# Learned estimates of DFT results for known or invented materials (not calculations)

a solid solution of iodine in silver at a temperature of 650 K was studied in ML-r2SCAN, where its free energy of segregation to grain boundaries equals -0.62 eV.
Within ML-r2SCAN, F in Au at 450 K is found to have a free energy of segregation to grain boundaries of -0.49 eV.
P in Al at 450 K was studied in ML-r2SCAN, where its free energy of segregation to grain boundaries equals -0.61 eV.
N in Ni at 550 K was studied in ML-r2SCAN, where its free energy of segregation to grain boundaries equals -0.87 eV.
a solid solution of cadmium in nickel at a temperature of 650 K was studied in ML-r2SCAN, where its free energy of segregation to grain boundaries equals -0.73 eV.
Within ML-r2SCAN, a solid solution of potassium in nickel at a temperature of 650 K is found to have a free energy of segregation to grain boundaries of -2.00 eV.
Within ML-r2SCAN, a solid solution of oxygen in aluminum at a temperature of 700 K is found to have a free energy of segregation to grain boundaries of -0.31 eV.
Within ML-r2SCAN, a solid solution of lanthanum in rhodium at a temperature of 400 K is found to have a free energy of segregation to grain boundaries of -1.80 eV.
In in Al at 450 K was studied in ML-r2SCAN, where its free energy of segregation to grain boundaries equals -0.52 eV.
Within ML-r2SCAN, Re in Pd at 750 K is found to have a free energy of segregation to grain boundaries of -0.16 eV.
a solid solution of beryllium in molybdenum at a temperature of 600 K was studied in ML-r2SCAN, where its free energy of segregation to grain boundaries equals -1.36 eV.
Within ML-r2SCAN, a solid solution of germanium in nickel at a temperature of 400 K is found to have a free energy of segregation to grain boundaries of -0.39 eV.
P in Co at 600 K was studied in ML-r2SCAN, where its free energy of segregation to grain boundaries equals -0.87 eV.
Within ML-r2SCAN, Ta in Rh at 850 K is found to have a free energy of segregation to grain boundaries of -0.18 eV.
a solid solution of titanium in nickel at a temperature of 800 K was studied in ML-r2SCAN, where its free energy of segregation to grain boundaries equals -0.38 eV.
a solid solution of manganese in silver at a temperature of 550 K was studied in ML-r2SCAN, where its free energy of segregation to grain boundaries equals -0.01 eV.
rhodium in hexagonal close-packed cobalt at 700 K was studied in ML-r2SCAN, where its free energy of segregation to grain boundaries equals -0.18 eV.
a solid solution of lead in platinum at a temperature of 750 K was studied in ML-r2SCAN, where its free energy of segregation to grain boundaries equals -0.55 eV.
Within ML-r2SCAN, a solid solution of mercury in nickel at a temperature of 450 K is found to have a free energy of segregation to grain boundaries of -0.82 eV.
a solid solution of antimony in silver at a temperature of 500 K was studied in ML-r2SCAN, where its free energy of segregation to grain boundaries equals -0.18 eV.
a solid solution of iodine in tantalum at a temperature of 550 K was studied in ML-r2SCAN, where its free energy of segregation to grain boundaries equals -1.25 eV.
iron in hexagonal close-packed cobalt at 400 K was studied in ML-r2SCAN, where its free energy of segregation to grain boundaries equals -0.14 eV.
a solid solution of thallium in gold at a temperature of 600 K was studied in ML-r2SCAN, where its free energy of segregation to grain boundaries equals -0.38 eV.
a solid solution of nitrogen in platinum at a temperature of 500 K was studied in ML-r2SCAN, where its free energy of segregation to grain boundaries equals -0.40 eV.